To the reader: each result here is what a machine-learned model estimates the named functional would give, not a calculation or measurement. Some random noise has been added.

With the ML-predicted DFT-HSE06 functional, the pair binding energy (> 0 is attractive) for neutral defects for Fe on Mo's site next to interstitial Cu in 2H-MoS2 (P63/mmc) works out to 1.0 eV.
Checked the ML-predicted DFT-HSE06 binding energy (positive if they attract) (between neutral defects) for a Bi-on-Sb substitution adjacent to an interstitial Na atom (Bi_{Sb}–Na_{i}) in zinc-blende gallium(III) antimonide (F-43m, No. 216) and got 0.23 eV.
The binding energy (positive if they attract) (between neutral defects) for Ca on Si's site next to Y on Zr's site in ZrSiO4 (I41/amd), according to ML-predicted DFT-HSE06, is 0.5 eV.
Using ML-predicted DFT-HSE06, we find that the pair binding energy (energy cost of separating the pair) for neutral pair from neutral constituents for interstitial Ta neighboring interstitial Cu in CuAu-I ordered In₀.₅Ga₀.₅As (modeled as an ordered alloy) is 0.3 eV.
In ML-predicted DFT-HSE06, the binding energy of the complex (positive = bound) for neutral pair from neutral constituents associated with a complex of zinc-site boron and zinc-site silver in B4 zinc oxide is 3.0 eV.
The ML-predicted DFT-HSE06 value of the binding energy E$_b$ for neutral pair from neutral constituents (positive if bound) for the C$_\text{S}$–V$_\text{Zn}$ pair in cubic ZnS is 2.06 eV.
Evaluating the binding energy of the complex (neutral pair from neutral constituents, positive means attraction) for a complex of O-site As and Ti in an interstitial position in sinoite (Si<sub>2</sub>N<sub>2</sub>O) with ML-predicted DFT-HSE06 gives 4.4 eV.
In this work, the E$_{bind}$ (neutral pair from neutral constituents, positive means attraction) for F on C's site next to interstitial Sc in 3C-SiC (F-43m) at the ML-predicted DFT-HSE06 level is about 2.9 eV.
Based on ML-predicted DFT-HSE06, the binding energy (positive if they attract) (between neutral defects) for a defect pair of a Na-for-Zn substitution and a Cl-for-Te substitution in zincblende zinc telluride is estimated at about 3.0 eV.
Checked the ML-predicted DFT-HSE06 binding energy Eb (neutral defects, isolated defects minus complex) for bismuth incorporated on the cadmium sublattice next to a cobalt interstitial defect in zinc-blende CdTe (No. 216) and got 1.34 eV.
The ML-predicted DFT-HSE06 data give the pair binding energy (neutral charge states, negative if unbound) for one H atom in place of a host S atom directly beside substitutional H on the S site in single-layer MoS$_{2}$ as about 0.6 eV.
The table lists the ML-predicted DFT-HSE06 binding energy E_b (neutral defects, positive means attraction) for a complex of Co replacing In and F in an interstitial position in zinc-blende indium monophosphide as 0.5 eV.
ML-predicted DFT-HSE06 binding energy (positive if they attract) (between neutral defects) for a Hf interstitial defect complexed with a C-on-O substitution (Hf(i)–C(O)) in tetragonal GeO2: 4.31 eV.
Here the binding energy (positive if they attract) (between neutral defects) for the tantalum–sodium complex (Ta_{i}–Na_{i}) in h-boron nitride is given by ML-predicted DFT-HSE06 as 1.2 eV.
